Machine-learning estimates, not calculations

Crystal & Space group & Case & Functional & Remark & Result \\
\hline
alpha-gallium nitride & - & (Al$_\text{Ga}$ + Co$_\text{i}$) complex & ML-predicted DFT-HSE06 & shallow levels aren't counted & transition level above valence band (+3/+2) 0.08 eV \\
SiC & F-43m & Ba migration by the vacancy mechanism, 3C, on C's site, paired with a vacancy of C, charge +2 & ML-predicted DFT-HSE06 & - & migration barrier 5.79 eV \\
zinc-blende ZnS & F-43m & P on S's site next to a vacancy of S & surrogate DFT-HSE06 & - & binding energy (positive if they attract) (P_S(-1) + v_S(0) → P_S–v_S(-1)) 0.29 eV \\
ordered zinc-blende SiGe & - & Re interstitial migration, neutral & ML-DFT-r2SCAN & - & migration barrier 1.34 eV \\
alpha-alumina & R$\bar{3}$c, No. 167 & (S$_\text{O}$ + Ta$_\text{Al}$) complex & estimated DFT-HSE06 & - & binding energy (positive if they attract) (S_O(0) + Ta_Al(-1) → S_O–Ta_Al(-1)) 0.76 eV \\
ZnTe & F-43m & Al on Zn's site next to interstitial Ni & estimated DFT-HSE06 & shallow levels aren't counted & transition level above valence band (+2/+1) 0.13 eV \\
hexagonal lanthanum oxide & P$\bar{3}$m1, No. 164 & (In$_\text{La}$ + F$_\text{i}$) complex & ML-predicted DFT-HSE06 & - & binding energy (positive if they attract) (Fermi level at the conduction band's bottom) 0.18 eV \\
ZrO2 & P42/nmc & Al migration by the interstitial mechanism, tetragonal, charge +3 & estimated DFT-r2SCAN & - & migration barrier 2.17 eV \\
rock-salt tantalum carbide & - & vacancy-assisted diffusion of substitutional Zr on C sites & ML-predicted DFT-r2SCAN & - & migration barrier 6.04 eV \\
bixbyite scandium oxide & - & vacancy-assisted diffusion of substitutional Sr on Sc sites, -4 charge state & ML-predicted DFT-r2SCAN & - & migration barrier 2.65 eV \\
C54 titanium disilicide & - & vacancy-assisted diffusion of substitutional Mg on Si sites & ML-predicted DFT-r2SCAN & - & migration barrier 1.18 eV \\
diamond-cubic Ge & Fd-3m & vacancy of Ge next to interstitial vanadium (V, which isn't a vacancy) & ML-DFT-HSE06 & - & binding energy (positive if they attract) (Fermi level at mid-gap) 2.65 eV \\
wurtzite aluminum nitride & P6$_{3}$mc, No. 186 & (Ca$_\text{Al}$ + K$_\text{Al}$) complex & estimated DFT-HSE06 & - & binding energy (positive if they attract) (Fermi level at mid-gap) -0.8 eV \\
rhombohedral perovskite lanthanum aluminate & - & (P$_\text{Al}$ + S$_\text{O}$) complex & ML-predicted DFT-HSE06 & - & binding energy (positive if they attract) (between neutral defects) 0.63 eV \\
magnesium oxide (MgO) & Fm$\bar{3}$m, No. 225 & (Ge$_\text{Mg}$ + Li$_\text{Mg}$) complex & ML-estimated DFT-HSE06 & - & binding energy (positive if they attract) (Fermi level at mid-gap) 1.01 eV \\
2H-molybdenum disulfide & - & (Cu$_\text{Mo}$ + N$_\text{S}$) complex & ML-estimated DFT-HSE06 & shallow levels aren't counted & transition level below conduction band (-2/-3) 0.15 eV \\
ZB indium phosphide & - & (Ba$_\text{In}$ + C$_\text{i}$) complex & ML-predicted DFT-HSE06 & shallow levels aren't counted & transition level below conduction band (0/-1) 0.36 eV \\
diamond cubic silicon & - & (Va$_\text{Si}$ + Fe$_\text{i}$) complex & ML-estimated DFT-HSE06 & shallow levels aren't counted & transition level above valence band (0/-1) 0.81 eV \\
hafnium oxide (HfO$_{2}$) & Pca2$_{1}$, No. 29 & (F$_\text{O}$ + Lu$_\text{Hf}$) complex & estimated DFT-HSE06 & - & binding energy (positive if they attract) (F_O(+1) + Lu_Hf(0) → F_O–Lu_Hf(+1)) 0.24 eV \\
ceria (CeO$_{2}$) & - & (Mo$_\text{Ce}$ + Cr$_\text{i}$) complex & surrogate DFT-HSE06 & shallow levels aren't counted & transition level below conduction band (+3/+2) 1.31 eV \\
IGZO (InGaZnO$_{4}$) & P2/m, No. 10 & (La$_\text{In}$ + Li$_\text{In}$) complex, ordered arrangement of the alloy atoms & estimated DFT-HSE06 & shallow levels aren't counted & transition level below conduction band (0/-1) 2.07 eV \\
hafnon (hafnium silicate) & - & (Mn$_\text{i}$ + N$_\text{i}$) complex & ML-DFT-HSE06 & shallow levels aren't counted & transition level above valence band (0/-1) 4.82 eV \\
β-Ga2O3 & C2/m & Cl on O's site next to Mo on Ga's site & ML-DFT-HSE06 & - & binding energy (positive if they attract) (Cl_O(+1) + Mo_Ga(+3) → Cl_O–Mo_Ga(+4)) -1.36 eV \\
orthorhombic disilicon dinitride oxide & - & Ru interstitial migration, neutral & ML-DFT-HSE06 & - & migration barrier 0.71 eV \\
beta-silicon nitride & P6$_{3}$/m, No. 176 & (La$_\text{Si}$ + Mg$_\text{Si}$) complex & ML-estimated DFT-HSE06 & - & binding energy (positive if they attract) (Fermi level at the conduction band's bottom) -1.05 eV \\
anatase titanium dioxide & - & (Ge$_\text{Ti}$ + La$_\text{Ti}$) complex & ML-DFT-HSE06 & shallow levels aren't counted & transition level above valence band (0/-1) 1.13 eV \\
bixbyite indium oxide & Ia$\bar{3}$, No. 206 & (Ca$_\text{In}$ + Te$_\text{O}$) complex & estimated DFT-HSE06 & shallow levels aren't counted & transition level above valence band (+3/+1) 1.28 eV \\
h-boron nitride & - & (W$_\text{B}$ + H$_\text{i}$) complex & estimated DFT-HSE06 & - & binding energy (positive if they attract) (W_B(+1) + H_i(+1) → W_B–H_i(+2)) 1.34 eV \\
CuAu-I ordered InGaAs$_{2}$ & - & (Al$_\text{In}$ + Sr$_\text{Ga}$) complex, ordered arrangement of the alloy atoms & surrogate DFT-HSE06 & - & binding energy (positive if they attract) (Fermi level at mid-gap) 0.16 eV \\
zinc-blende cadmium telluride & - & Pt interstitial migration, neutral & estimated DFT-HSE06 & - & migration barrier 0.66 eV \\
zinc-blende GaAs & F-43m & Se on As's site next to interstitial Ni & ML-predicted DFT-HSE06 & - & binding energy (positive if they attract) (Se_As(+1) + Ni_i(0) → Se_As–Ni_i(+1)) 0.04 eV \\
quartz (silica) & P3$_{2}$21, No. 154 & (Al$_\text{Si}$ + Na$_\text{Si}$) complex & surrogate DFT-HSE06 & - & binding energy (positive if they attract) (Fermi level at mid-gap) -0.5 eV \\